ML estimates for known or invented materials

compound	functional	remark	mass density [g/cm3]
Nb2O5-Ta2O5 glass (molar ratio 86:14)	ML-r2SCAN+rVV10	a learned potential made the glass	4.5
As17S83 glass (at.%)	ML-r2SCAN+rVV10	a learned potential made the glass	2.4